Predictions of a model fitted to DFT for known or invented materials (not simulated directly)

At the ML-DFT (r2SCAN) level, cubic Er₄Mo₃WO₁₄ (space group Fd3̄m) (at 300 K) shows a thermal-conductivity-weighted median phonon group velocity of 2.93 km/s.